Surrogate-model predictions

When V_Si-mediated H_Si diffusion in cubic CoSi₂ (Fm3̄m, #225) (fluorite-type) is calculated with surrogate r2SCAN, the migration barrier is 1.24 eV. When V_Be-mediated Nb_Be diffusion in hexagonal BeO (P6₃mc, #186) (wurtzite, q = -2) is calculated with ML-r2SCAN, the migration barrier is 2.47 eV. When migration of the Re interstitial in monoclinic InGaZnO₄ (P2/m, #10) (ordered crystalline, q = +4) is calculated with ML-predicted r2SCAN, the migration barrier is 1.41 eV. We ran ML-estimated r2SCAN on vanadium migration by the interstitial mechanism in InP (F-43m) (zinc-blende, charge +1) and found that its migration barrier is 1.04 eV. When migration of the N interstitial in cubic Y₂O₃ (Ia3̄, #206) (bixbyite, q = -1) is calculated with ML-predicted r2SCAN, the migration barrier is 1.55 eV. We ran estimated r2SCAN on Ni migration by the interstitial mechanism in Ge (Fd-3m) (diamond-cubic, charge +1) and found that its migration barrier is 0.12 eV. When migration of the Hf interstitial in cubic ZnSe (F4̄3m, #216) (zinc-blende, q = +2) is calculated with ML-estimated HSE06, the migration barrier is 1.41 eV. We ran surrogate HSE06 on migration of the O interstitial in hexagonal GaN (P6₃mc, #186) (wurtzite, q = +2) and found that its migration barrier is 2.16 eV.